Surrogate-model predictions

Crystal & Space group & Case & Theory & Remark & Result \\
\hline
wurtzite GaN & - & interstitial H atom as a nearest neighbour of Li at an interstitial site & ML-predicted HSE06 & shallow levels aren't counted & transition level above valence band (+2/0) 2.21 eV \\
α-Al2O3 & - & first-neighbour pair formed by a single As atom replacing O and Si at a site normally held by Al & surrogate HSE06 & shallow levels aren't counted & transition level above valence band (+5/+4) 0.27 eV \\
polar orthorhombic HfO2 & - & Mn on the Hf site paired with an O interstitial & ML-HSE06 & shallow levels aren't counted & thermodynamic +1/0 level above the valence band 1.23 eV \\
wurtzite AlN & - & B on Al's site next to Sr on Al's site & estimated HSE06 & shallow levels aren't counted & transition level above valence band (+2/+1) 0.08 eV \\
quartz (SiO2) & P3221 & Ca_Si-Sb_Si pair & ML-HSE06 & shallow levels aren't counted & -1/-3 level, VBM-referenced 6.36 eV \\